# Predictions of a model fitted to DFT for possibly hypothetical materials

ML-r2SCAN, quasi-harmonic to first order predicts that GdBO3 (Fm-3m, No. 225) has an average linear CTE at room temperature (r2SCAN) of 7.1 ppm/°C.
ML-DFT-r2SCAN predicts that a V_Ba^{0} center in Ba5Pd7 (C2/m, No. 12) (under barium-rich conditions) has an energy of formation of 2.24 eV.
ML-r2SCAN with HSE06 band edges gives a Zn_Li center in Li7TaO6 (R3, No. 146) (remark: further charges may be stable) a trap level E_t − E_v (+/0) of 4.88 eV.
ML-r2SCAN+rVV10 with HSE06 band edges gives palladium disulfide monolayer on a tantalum(100) electrode (remark: this method failed a lab check) an n-type SBH of 1.40 eV.